ML-r2SCAN meta-GGA gives Cu2AuGaS4 (space group I-42m) an elastic stiffness C12 of 85 GPa.

ML-r2SCAN+rVV10 gives H₇N₃OSSr₉ (space group #2) an energy separation to the next conduction band of 0.1 eV.

ML-r2SCAN shifted to the HSE06 gap gives K₄O₁₆ThW₄ (space group #88) a n(0) of 1.8.

ML-r2SCAN meta-GGA predicts that lithium orthotellurate (space group #148) has an arithmetic mean of the phonon frequencies of 410 1/cm.

ML-r2SCAN with HSE06 band edges predicts that the P self-interstitial (Pᵢ) in Al₆As₈B₃In₃P₄ (space group #121) (in the growth that favours it most) (remark: further charges may be stable) has a defect formation energy at the valence band maximum (q = +1) of 2.5 eV.

ML-r2SCAN meta-GGA gives Al₃Au₂IrLa₂Ta (space group #2) (remark: probably metallic, and in good metals electrons carry most of the heat) a minimum lattice contribution to the thermal conductivity of 0.58 W/m·K.

ML-r2SCAN meta-GGA predicts that Cs₂F₂SeSr₂Te (space group #99) has a maximum energy harvesting figure of merit of 0.0 GPa.

ML-r2SCAN meta-GGA gives NbTiZn (space group #12) a fraction of incident sunlight absorbed by an opaque specimen of 39 %.

ML-r2SCAN+rVV10 with HSE06 band edges gives Fm-3m PbS(111) on Immm CsS(011) an Ec(PbS) - Ec(CsS) of -1.4 eV.

ML-r2SCAN meta-GGA predicts that AgAlInRh₄V₅ (space group #5) has an absorption cross section per unit volume of a small sphere in water from 400 to 700 nm of 10 μm²/μm³.

ML-r2SCAN meta-GGA gives CuK₃O₁₂Ta₄ (space group #84) a cell volume per atom of 13 Å³ per atom.

ML-r2SCAN meta-GGA predicts that Cu₂GeS₄Si (space group #31) has a largest shear piezoelectric strain coefficient of 7 pC/N.